Predictions of a model fitted to DFT for possibly hypothetical materials (not calculations):

## cesium peroxide (P4_2/mnm)
ML-DFT (r2SCAN) results
hole mass (along c): 4 m_e

## Cu1 Na1 Se3 Zr1 (Pnma)
ML-DFT (r2SCAN) results
hole mass (along c): 1.9 m_e

## As1 Nb1 O4 (Pnna)
ML-DFT (r2SCAN) results
hole mass (along c): 5 m_e

## I1 La1 O6 Zn1 (P312)
ML-DFT (r2SCAN) results
hole mass (along c): 6 m_e

## Rb3RhO3 (Cmcm)
ML-r2SCAN+rVV10 results
hole mass (along c): 10 m_e

## As1 Ca1 O7 Sc3 (P2_1/m)
ML-r2SCAN+U results
hole mass (along c): 4 m_e

## C15H15BrN4 (P2_1/m)
ML-r2SCAN+rVV10 results
hole mass (along c): 5 m_e

## Hf1 Sc2 Se5 (Cmcm)
ML-DFT (r2SCAN) results
hole mass (along c): 0.4 m_e